ML estimates for possibly hypothetical materials (not calculations)

crystal	symmetry	method	result
Ti5MoAl2	No. 139	ML-r2SCAN, quasi-harmonic to first order	mean linear thermal expansion coefficient at 300 K from r2SCAN 7.8 ppm/K
Y2TiO5	No. 156	ML-r2SCAN meta-GGA	average linear thermal expansion coefficient at 300 K 6.6 ppm/K
Ca2ZrO4	No. 55	ML-r2SCAN meta-GGA	average linear thermal expansion coefficient at 300 K 10.3 ppm/K
MgGeSe2	No. 6	ML-r2SCAN+rVV10, quasi-harmonic to first order	mean linear thermal expansion coefficient at 300 K from r2SCAN 9.4 ppm/K
La2Pd2Ga	No. 127	ML-r2SCAN, quasi-harmonic to first order	mean linear thermal expansion coefficient at 300 K from r2SCAN 14.4 ppm/K
Ti5ZnSb3	P63/mcm	ML-r2SCAN meta-GGA	average linear thermal expansion coefficient at 300 K 10.6 ppm/K
La16Mg3Al21Zn32Cu8	No. 156	ML-r2SCAN, quasi-harmonic to first order	mean linear thermal expansion coefficient at 300 K from r2SCAN 14.6 ppm/K
MgCrO(AsO3)	Pnma	ML-r2SCAN, quasi-harmonic to first order	mean linear thermal expansion coefficient at 300 K from r2SCAN 7.7 ppm/K